Learned estimates of DFT results (not calculations)

Formula; Space group; Method; Result
As3Ba5ClO12; P-1, triclinic; ML-HSE06; clamped-ion dielectric permittivity ε(∞) 3.0
O22Rb2U7; P4/mmm, tetragonal; ML-r²SCAN; shear elastic modulus 38 GPa